Machine-learning estimates, not calculations

## SiGe, ordered as zinc blende (the real alloy is random), Co_Ge-H_i pair
estimated HSE06 results
binding energy (attraction positive) for Co_Ge(0) + H_i(+1) → Co_Ge–H_i(+1): 0.61 eV

## c-Si, Si_i defect with one Cr atom in an interstitial position as its nearest neighbour
ML-estimated HSE06 results
complex binding energy with E_F at mid-gap: 1.54 eV

## LaAlO3 in R-3c, Ta_int, q = +1, rhombohedral
ML-r2SCAN results
migration barrier: 1.39 eV

## zircon, ZrSiO4, complex of phosphorus in place of one silicon atom and titanium substituting for zirconium
surrogate HSE06 results
complex binding energy for total charge +1: 0.11 eV